Learned estimates of DFT results for real and hypothetical materials.

Task: estimate the ML-r²SCAN result for amorphous Ni82W16Mo2 (remark: a learned potential made the glass).
Answer: formation energy 0.11 eV/atom

Q: What does ML-r2SCAN+rVV10 give for Sb$_{0.33}$Se$_{0.32}$As$_{0.19}$Si$_{0.16}$ glass (remark: a learned potential made the glass)?
A: The formation energy is -0.08 eV/atom.

Task: estimate the ML-r²SCAN result for amorphous Co84B11Fe5 (remark: a learned potential made the glass).
Answer: formation energy 0.07 eV/atom

Q: What does ML-r2SCAN+rVV10 give for Se$_{0.42}$Sb$_{0.35}$As$_{0.23}$ glass (remark: a learned potential made the glass)?
A: The formation energy is -0.07 eV/atom.

Task: estimate the ML-r2SCAN+rVV10 result for amorphous K54Te46 oxide (remark: a learned potential made the glass).
Answer: formation energy -1.62 eV/atom

Q: What does ML-r2SCAN+rVV10 give for Te$_{0.62}$Ba$_{0.31}$Zr$_{0.07}$O$_{x}$ glass (remark: a learned potential made the glass)?
A: The formation energy is -1.90 eV/atom.

Task: estimate the ML-r2SCAN+rVV10 result for Sn$_{0.49}$Mg$_{0.22}$Ga$_{0.16}$In$_{0.13}$O$_{x}$ glass (remark: a learned potential made the glass).
Answer: formation energy -2.01 eV/atom

Task: estimate the ML-r2SCAN+rVV10 result for amorphous Y89Ni11 oxide (remark: a learned potential made the glass).
Answer: formation energy -3.62 eV/atom

Q: What does ML-r²SCAN give for non-crystalline Co$_{0.73}$Mo$_{0.14}$B$_{0.13}$ (remark: a learned potential made the glass)?
A: The formation energy is 0.12 eV/atom.

Q: What does ML-r2SCAN+rVV10 give for amorphous Mg71W29 oxide (remark: a learned potential made the glass)?
A: The formation energy is -2.67 eV/atom.

Task: estimate the ML-r2SCAN+rVV10 result for La$_{0.76}$Sr$_{0.24}$O$_{x}$ glass (remark: a learned potential made the glass).
Answer: formation energy -3.48 eV/atom

Q: What does ML-r2SCAN+rVV10 give for amorphous Si50B47Ge3 oxide (remark: a learned potential made the glass)?
A: The formation energy is -2.75 eV/atom.

Q: What does ML-r²SCAN give for non-crystalline Ta$_{0.33}$Fe$_{0.31}$P$_{0.27}$Nb$_{0.09}$ (remark: a learned potential made the glass)?
A: The formation energy is -0.33 eV/atom.

Task: estimate the ML-r²SCAN result for non-crystalline Co$_{0.64}$Hf$_{0.16}$Fe$_{0.14}$Zr$_{0.06}$ (remark: a learned potential made the glass).
Answer: formation energy -0.06 eV/atom

Q: What does ML-r2SCAN+rVV10 give for amorphous Hf46Al28Sc19Zr7 oxide (remark: a learned potential made the glass)?
A: The formation energy is -3.61 eV/atom.

Task: estimate the ML-r2SCAN+rVV10 result for Bi$_{0.65}$Zr$_{0.28}$Ba$_{0.07}$O$_{x}$ glass (remark: a learned potential made the glass).
Answer: formation energy -2.14 eV/atom

Task: estimate the ML-r2SCAN+rVV10 result for In$_{0.72}$Sn$_{0.15}$Zn$_{0.08}$Ge$_{0.05}$O$_{x}$ glass (remark: a learned potential made the glass).
Answer: formation energy -1.76 eV/atom

Task: estimate the ML-r2SCAN+rVV10 result for Ca$_{0.4}$Bi$_{0.37}$W$_{0.23}$O$_{x}$ glass (remark: a learned potential made the glass).
Answer: formation energy -2.30 eV/atom

Q: What does ML-r2SCAN+rVV10 give for amorphous As30Ca34Se36 (remark: a learned potential made the glass)?
A: The formation energy is -1.06 eV/atom.

Q: What does ML-r²SCAN give for Si$_{0.51}$Y$_{0.34}$P$_{0.15}$ glass (remark: a learned potential made the glass)?
A: The formation energy is -0.59 eV/atom.

Task: estimate the ML-r2SCAN+rVV10 result for GeZrO$_{x}$ glass (Ge:Zr = 62:38) (remark: a learned potential made the glass).
Answer: formation energy -2.43 eV/atom

Q: What does ML-r2SCAN+rVV10 give for Se$_{0.77}$Te$_{0.14}$As$_{0.09}$ glass (remark: a learned potential made the glass)?
A: The formation energy is 0.08 eV/atom.

Q: What does ML-r²SCAN give for Al$_{0.58}$N$_{0.25}$Pt$_{0.17}$ glass (remark: a learned potential made the glass)?
A: The formation energy is -0.98 eV/atom.

Task: estimate the ML-r2SCAN+rVV10 result for silicon zirconium oxynitride glass (Si$_{0.75}$Zr$_{0.25}$O$_{1.479}$N$_{0.347}$) (remark: a learned potential made the glass).
Answer: formation energy -2.69 eV/atom

Q: What does ML-r2SCAN+rVV10 give for Te$_{0.68}$Se$_{0.24}$Ge$_{0.08}$ glass (remark: a learned potential made the glass)?
A: The formation energy is 0.06 eV/atom.

Task: estimate the ML-r2SCAN+rVV10 result for amorphous Al9Se84S7 (remark: a learned potential made the glass).
Answer: formation energy -0.08 eV/atom

Q: What does ML-r2SCAN+rVV10 give for In$_{0.5}$Zn$_{0.22}$Ga$_{0.15}$Mg$_{0.13}$O$_{x}$ glass (remark: a learned potential made the glass)?
A: The formation energy is -1.89 eV/atom.

Q: What does ML-r2SCAN+rVV10 give for zirconium aluminum oxynitride glass (Zr$_{0.6}$Al$_{0.4}$O$_{0.061}$N$_{1.159}$) (remark: a learned potential made the glass)?
A: The formation energy is -1.67 eV/atom.

Task: estimate the ML-r²SCAN result for non-crystalline Al-Cu-W-P (22 at.% Cu, 19 at.% W and 18 at.% P, balance Al) (remark: a learned potential made the glass).
Answer: formation energy -0.08 eV/atom

Q: What does ML-r2SCAN+rVV10 give for Hf$_{0.53}$Zr$_{0.21}$Si$_{0.17}$Al$_{0.09}$O$_{x}$ glass (remark: a learned potential made the glass)?
A: The formation energy is -3.53 eV/atom.

Task: estimate the ML-r2SCAN+rVV10 result for La$_{0.37}$Si$_{0.33}$Hf$_{0.18}$Al$_{0.12}$O$_{x}$ glass (remark: a learned potential made the glass).
Answer: formation energy -3.47 eV/atom

Q: What does ML-r2SCAN+rVV10 give for B$_{0.55}$N$_{0.45}$ glass (ρ = 2.518 g/cm³) (remark: a learned potential made the glass)?
A: The formation energy is -0.80 eV/atom.